crystal & space group & case & method & remark & result \\
\hline
LiGaTiSiO6 & Cm & - & ML-r2SCAN & - & r2SCAN electronic dielectric constant 3.87 \\
Mg$_3$Cu$_3$NiSb$_3$Pt$_6$ & No. 25 & - & ML-r2SCAN & - & ρ(300 K) 15.8 micro-ohm cm \\
ordered Ba$_{0.5}$Sr$_{0.5}$RuZn & No. 166 & - & ML-r2SCAN & - & rigidity modulus 18.9 GPa \\
amorphous La44Si42Ti14 oxide & - & - & ML-r2SCAN+rVV10 & a learned potential made the glass & density 4.58 g/cm3 \\
Mg$_2$SnSe$_2$S$_2$ & No. 115 & (001) surface plane, from the bulk band edges & ML-r2SCAN+rVV10 & - & ionisation energy 6.36 eV \\
Pna2$_1$ zinc silicon nitride (100)/P4$_2$/nmc hafnium oxide (001) & - & - & ML-r2SCAN+rVV10 with HSE06 band edges & - & E$_v$(film) - E$_v$(substrate) 1.76 eV \\
a-ZrBSeH (atomic ratio Zr:B:Se:H = 14:13:50:23, ρ = 1.953 g/cm³) & - & - & ML-r2SCAN+rVV10 & a learned potential made the glass & Young's modulus E 35.0 GPa \\
SrAl$_2$SiO$_6$ & No. 9 & - & ML-r2SCAN & - & bulk elastic modulus 113 GPa \\
Y$_2$SiO$_5$ & No. 15 & - & ML-r2SCAN & without LO-TO splitting & highest-frequency Γ mode without LO–TO splitting 989 1/cm \\
Ga$_{0.5}$In$_{0.5}$P/AlP$_{0.3125}$As$_{0.6875}$ heterojunction, coherently strained to (001)-oriented InP & - & - & ML-HSE06+SOC & this method failed a lab check & E$_v$(first layer) - E$_v$(second layer) 0.17 eV \\
a-Mg–Ge–O–N (22.4 at.% Mg, 19.1 at.% Ge, 54.4 at.% O and 4.1 at.% N) & - & - & an ML model of a learned potential & - & density 3.48 g/cm3 \\
a-Ta–Ti–Nb–O (19.4 at.% Ta, 5.6 at.% Ti, 4.4 at.% Nb and 70.6 at.% O) & - & - & ML-r2SCAN+rVV10 & a learned potential made the glass & density 6.47 g/cm3 \\
ZrVSi/gallium nitride (10$\bar{1}$0) & - & - & ML-r2SCAN with HSE06 band edges & this method failed a lab check & n-SBH 0.85 eV \\
ZrSi2As2 & P-3m1 & - & ML-r2SCAN & - & ω$_p$ 2.82 eV \\
crystalline Hf$_3$MoC$_4$ on a hafnium oxide substrate, with 2 O/nm² at the interface & - & - & ML-r2SCAN & a learned potential made the glass & ideal work of separation with unrelaxed surfaces 3.73 J/m2 \\
a-GeAsSe (atomic ratio Ge:As:Se = 33:9:58) & - & - & ML-r2SCAN+rVV10 & a learned potential made the glass & Young's modulus E 20.2 GPa \\